crystal  symmetry  case  functional  remark  result
RbSi  I41/acd  (001) surface  ML-DFT (r2SCAN)  -  surface energy 0.2 J/m2
BaGa2O4  No. 162  (10-10) slab  ML-DFT (r2SCAN)  -  ionization energy 5.2 eV
GaSe monolayer supported on W(111)  -  -  ML-r2SCAN+rVV10 with HSE06 band edges  this method failed a lab check  electron barrier 1.6 eV
LaGa0.75Sc0.25O3/BaSnO3 heterojunction (substrate: SrTiO3(001))  -  -  an ML model of a dielectric-dependent hybrid + SOC  this method failed a lab check  electron barrier from the first layer into the second -3.4 eV